* BP (110)/Ti₅Si₃ interface: ML-r²SCAN interface energy 1.17 J/m²
* C₁₁H₁₈N₂O₂(11̄0) surface (space group P1̄): ML-r2SCAN+rVV10 surface energy 0.13 J/m²
* interface of Si₁₋ₓGeₓ (x = 0.8125) with Si₁₋ₓGeₓ (x = 0.5) on a (001) Si₀.₇₅Ge₀.₂₅ substrate: ML-HSE06 + spin-orbit coupling (remark: this method failed a lab check) hole barrier from the first layer into the second 0.34 eV
* Hg₃Tl₂S₄ (space group P4̄3m): ML-HSE06 + spin-orbit coupling mean electron effective mass 0.30 electron masses
* amorphous Y91Se9 oxide: ML-r2SCAN with HSE06's shift (remark: a learned potential made the glass; this method failed a lab check) predicted Tauc gap 4.71 eV
* interface of YₓBi₁₋ₓScO₃ (x = 0.5) with PbHfₓTi₁₋ₓO₃ (x = 0.75) on a (001) LSAT substrate: an ML model of a dielectric-dependent hybrid + spin-orbit coupling (remark: this method failed a lab check) electron barrier from the first layer into the second -1.24 eV
* TaON (100) (P2₁/c)/Ta₂N (101̄0) (P3̄1m): ML-r2SCAN+rVV10 (remark: this method failed a lab check) work of separation 3.51 J/m²
* ScTiB4 (space group P6/mmm): ML-r2SCAN, quasi-harmonic to first order mean linear thermal expansion at 300 K by r2SCAN 5.7 10⁻⁶/K
* Cs₂GeTe₄ (space group Pnma): ML-HSE06 predicted band gap 1.16 eV
* interface of Zn₀.₀₆₂₅Mg₀.₉₃₇₅S₀.₀₆₂₅Se₀.₉₃₇₅ with InₓAl₁₋ₓAs (x = 0.1875) on a (001) In₀.₇₅Al₀.₂₅As substrate: ML-HSE06 + spin-orbit coupling (remark: this method failed a lab check) hole barrier from the first layer into the second -1.53 eV
* Nb4ReN2 (space group I4/mmm): ML-r²SCAN shear modulus 124 GPa
* SnInCuSe₄ (space group I4̄): ML-r2SCANh (remark: without LO-TO splitting) highest zone-center phonon frequency 230 cm⁻¹